* Tl2SbAsO6 in R3: ML-HSE06 predicted smallest valence-to-conduction band separation at the same k-point 3.32 eV
* K4ScSnAs3 in R-3: ML-r²SCAN+rVV10 predicted smallest valence-to-conduction band separation at the same k-point 1.63 eV
* Ra2LuTaO6 in Fm-3m: ML-HSE06 predicted smallest valence-to-conduction band separation at the same k-point 5.03 eV
* Ca5Al6O14 in Cmc21: ML-HSE06 predicted smallest valence-to-conduction band separation at the same k-point 5.76 eV
* Rb6La3Np2Nb2ClO19 in P31: ML-PBE0 predicted smallest valence-to-conduction band separation at the same k-point 3.62 eV
* CaInNpCl6 in P-31c: ML-HSE06 predicted smallest valence-to-conduction band separation at the same k-point 3.85 eV
* YAl2CoPbS5 in P-421m: ML-r2SCAN predicted smallest valence-to-conduction band separation at the same k-point 0.95 eV
* Ca4V2O9 in P21/c: ML-HSE06 predicted smallest valence-to-conduction band separation at the same k-point 4.21 eV
* CuZn2RuO6 in P21/c: ML-r2SCAN predicted smallest valence-to-conduction band separation at the same k-point 0.27 eV
* Ni7Sc22O40 in C2: ML-r²SCAN+U predicted smallest valence-to-conduction band separation at the same k-point 3.25 eV
* Li2Sc2Te3As4S22 in Cc: ML-r2SCAN predicted smallest valence-to-conduction band separation at the same k-point 1.82 eV
* Cs2PbSnS4 in I-42m: ML-HSEsol predicted smallest valence-to-conduction band separation at the same k-point 3.04 eV
* Cs5RbCl6 in Pc: ML-r²SCAN+rVV10 predicted smallest valence-to-conduction band separation at the same k-point 5.48 eV
* Al3SnBiO8 in P21: ML-GW (G0W0@r²SCAN) predicted smallest valence-to-conduction band separation at the same k-point 5.44 eV
* AcLu3W2N8 in P41: ML-r2SCAN predicted smallest valence-to-conduction band separation at the same k-point 2.17 eV
* K3LiWO5 in P-1: ML-r2SCAN predicted smallest valence-to-conduction band separation at the same k-point 4.24 eV
* Mg3CoO4 in R-3m: ML-HSE06 predicted smallest valence-to-conduction band separation at the same k-point 4.45 eV
* Na2SrPH in Cmcm: ML-HSE06 predicted smallest valence-to-conduction band separation at the same k-point 2.31 eV
* LaInS3 in Cmc21: ML-GW (G0W0@r²SCAN) predicted smallest valence-to-conduction band separation at the same k-point 3.24 eV
* Rb3ZrCl7 in Cm: ML-r²SCAN+rVV10 predicted smallest valence-to-conduction band separation at the same k-point 3.88 eV
* Zn3Cd2Si10Ag20S35 in Cc: ML-HSE06 predicted smallest valence-to-conduction band separation at the same k-point 2.55 eV
* Ca3Ga3TaGe2O14 in I4/mmm: ML-HSE06 predicted smallest valence-to-conduction band separation at the same k-point 5.36 eV
* Hf3Ni4Sb4 in I-42m: ML-r2SCAN predicted smallest valence-to-conduction band separation at the same k-point 1.13 eV
* Na2PtPdH4 in Fddd: ML-r2SCAN predicted smallest valence-to-conduction band separation at the same k-point 0.93 eV